Bi7Cu3Ca5Na3 (space group R3) / ML-HSE06 / estimated Eg 0.00 eV
amorphous Zr58Ba24Hf18 oxynitride with 27% N / ML-r²SCAN+rVV10 (remark: a learned potential made the glass) / elastic modulus 100 GPa
In0.25Ga0.75As/Cd0.6875Mg0.3125S0.875Se0.125, strained to InP (001) / ML-HSE06 with spin–orbit coupling (remark: this method failed a lab check) / VBO (In0.25Ga0.75As − Cd0.6875Mg0.3125S0.875Se0.125) 1.58 eV
lithium tellurate (Li2TeO4) (space group P21/c) / ML-r²SCAN+rVV10 / CBM effective mass 0.61 m0
neodymium tantalate (NdTaO4) (space group C2/c) / ML-r²SCAN / clamped-ion dielectric permittivity ε(∞) 4.31
ML MoSi2N4 on an As (01-12) electrode / ML-r²SCAN+rVV10 / work per unit area to rigidly separate the interface 0.32 J/m²
Ca15Ta2TiZn6Ga12 (space group Cmmm) / ML-r²SCAN / ωp 2.30 eV
amorphous Si0.37Hf0.33Sr0.3Ox / ML-r²SCAN with HSE06's shift (remark: a learned potential made the glass; this method failed a lab check) / estimated optical gap E_opt from Tauc extrapolation 5.96 eV
RhSr2Te6 (space group P-31m) / ML-r²SCAN+rVV10 / bulk modulus B 37.7 GPa
CuIr8(100) (space group I4/mmm) / ML-r²SCAN / E_surf 2.76 J/m²
Pd (001)/SnO2 (101) (rutile type) stack / ML-r²SCAN+rVV10 (remark: this method failed a lab check) / ideal work of separation (W_sep) 1.91 J/m²
CaTiO3/Ba0.5Pb0.5TiO3, strained to SrTiO3 (001) / an ML model of a dielectric-dependent hybrid with spin–orbit coupling (remark: this method failed a lab check) / CBO (Ba0.5Pb0.5TiO3 − CaTiO3) -0.37 eV
amorphous Si77Ta18Th5 oxide / an ML model of a learned potential / mass density (ρ) 3.25 g/cm3
PuCe4O10 (space group I4/mmm) / ML-HSE06 / estimated Eg 2.71 eV
ZrTaTc4Ge4Ir4 (space group Cmmm) / ML-r²SCAN / formation energy from the elements -0.43 eV atom⁻¹
InAuSe2 (space group C2/m) / ML-r²SCAN+rVV10 / mean κ_lat at 300 K with no phonon–isotope scattering (r2SCAN phonon BTE) 2.80 W/mK
KPO2S (space group R-3c) / ML-r²SCAN+rVV10 / modulus of elasticity in shear 9.6 GPa
Sr3NaSbO6 (space group R-3c) / ML-r²SCAN / formation energy from the elements -2.58 eV atom⁻¹
PdNi3Sr2Sb4 (space group P-4m2) / ML-r²SCAN / ωp 3.97 eV
ReRu6Ga5 (space group Cmmm), (100) surface / ML-RPBE / RPBE ΔE_ads(*Cl) -0.89 eV
Tc2Re4Ba9S10O20 (space group P3) / ML-r²SCAN / CBM effective mass 12.1 m0
NiBeAs (space group P4/nmm) / ML-r²SCAN (remark: without LO-TO splitting) / highest optical phonon frequency at Γ 480 cm^-1
CuBe3AlO5 (space group P3m1), Cu on Al's site, in the growth that favours it most / ML-r²SCAN with HSE06 band edges (remark: further charges may be stable) / defect formation energy with EF halfway between the VBM and CBM -0.49 eV
MgHCl(103) (space group P4/nmm), from the bulk band edges / ML-r²SCAN / ionization energy 7.07 eV